triclinic lithium manganese chromium oxide (Li$_{24}$Mn$_7$Cr$_5$O$_{36}$) (P1); ML-r2SCAN+U; G-modulus 73 GPa
monolayer SnSe2 on Ag(110); ML-r2SCAN+rVV10; unrelaxed W$_{sep}$ 1.09 J/m^2
orthorhombic palladium tungsten oxide (PdWO$_4$) (Pnma), temp. 300 K; ML-r2SCAN+U; κ$_L$ (isotopically pure) 4.6 W m-1 K-1
hexagonal magnesium lead sulfide (Mg$_2$PbS$_3$) (P6$_3$/mmc); ML-DFT (r2SCAN); formation energy from the elements -1.27 eV atom⁻¹
rhombohedral beryllium tungsten oxide (BeW$_6$O$_{12}$) (R$\bar{3}$); ML-DFT (r2SCAN); estimated E$_{gap}$ 2.12 eV
tetragonal K$_4$Ir$_4$Pt$_4$Ge$_3$SiAs$_4$ (P4mm), (001)-oriented surface; ML-RPBE; RPBE-calculated hydrogen adsorption energy ΔE_H* 0.21 eV
hexagonal mercury indium oxide (Hg$_4$In$_2$O$_7$) (P6$_3$/mmc); ML-PBEsol+U (remark: without LO-TO splitting); top zone-centre optical mode 671 cm-1
orthorhombic calcium niobium germanide (Ca$_3$Nb$_2$Ge$_2$) (Immm), neutral point defect V$_{Nb}$, Nb-rich growth conditions; ML-DFT (r2SCAN); E$_{form}$ 1.53 eV
CdSiN2 (P21/c); ML-DFT (r2SCAN); effective mass of electrons 0.31 m0
tetragonal copper zinc rhodium fluoride (CuZnRhF$_6$) (P4$_2$nm); ML-DFT (r2SCAN) (remark: without LO-TO splitting); top zone-centre optical mode 502 cm-1
amorphous Si6Te60Se34; ML-r2SCAN+D3 (remark: a learned potential made the glass); formation energy 0.03 eV atom⁻¹
tetragonal strontium aluminum germanide (SrAlGe$_3$) (I4mm); ML-hybrid DFT (HSE06); estimated E$_{gap}$ 0.00 eV
Ca5TeS4 (C2/m), Li on Ca's site; ML-DD-RSH-CAM (remark: further charges may be stable); (0/-) charge transition level above the VBM 0.29 eV
cubic indium phosphide (F$\bar{4}$3m), point defect Eu$_{In}$; an ML model of the study of a defect (r2SCAN+rVV10, against HSE06's band edges) (remark: further charges may be stable); E$_{form}$ (mid-gap Fermi level, growth conditions favoring the defect) 2.14 eV
Cs3PtH5 (P4/mbm); ML-DFT (r2SCAN); static dielectric constant ε$_0$ 9.5
monoclinic Mn-Cu compound MnCu$_6$ (C2), (100)-oriented surface; ML-DFT (r2SCAN); workfunction 4.45 eV